# Machine-learning estimates for known or invented materials (not simulated directly)

1. MnNi$_2$CoGe [P3m1]: ML-r2SCAN meta-GGA Young's modulus E 183 GPa
2. Y$_2$GeS [Cmcm]: ML-r2SCAN meta-GGA Young's modulus E 134 GPa
3. RuSi15(CSe2)8Se16 [P1]: ML-r2SCAN meta-GGA Young's modulus E 38.0 GPa
4. SnRhCu2 [P4mm]: ML-r2SCAN meta-GGA Young's modulus E 107 GPa